Estimated by a model fitted to DFT

- zinc-blende SiC, O_C-Pt_C complex: ML-HSE06 (remark: shallow levels aren't counted) +1/0 transition level relative to the CBM (downward) 1.02 eV
- cubic Sc2O3 (Ia-3), Cu_Sc-Cl_i complex: surrogate HSE06 (remark: shallow levels aren't counted) depth of the 0/-1 level below the CBM 2.89 eV
- rutile GeO2 (P42/mnm), complex of a S_O substitution and substitutional Sb on the Ge sublattice: ML-predicted HSE06 (remark: shallow levels aren't counted) +3/+1 thermodynamic level below the CBM 3.27 eV
- CaF2 (Fm-3m), Nb_Ca-Se_F complex: ML-HSE06 (remark: shallow levels aren't counted) charge transition level (-1/-2) below the conduction band minimum 0.48 eV
- wurtzite GaN, complex of a Zr_Ga substitution and a Fe_i interstitial: ML-predicted HSE06 (remark: shallow levels aren't counted) distance of the +2/+1 level below the conduction band 1.17 eV
- m-ZrO2, nearest-neighbour pair of substitutional W on the Zr site and Mo occupying one Zr site: ML-predicted HSE06 (remark: shallow levels aren't counted) energy of the +1/0 transition below the conduction band bottom 1.66 eV
- diamond-cubic Ge, P occupying one Ge site paired with interstitial Cl at nearest-neighbour distance: ML-HSE06 (remark: shallow levels aren't counted) transition level below conduction band (+2/+1) 0.48 eV
- Si2N2O (Cmc21), Li interstitial and interstitial Si side by side: ML-estimated HSE06 (remark: shallow levels aren't counted) ε(-1/-3) measured down from the conduction band edge 0.01 eV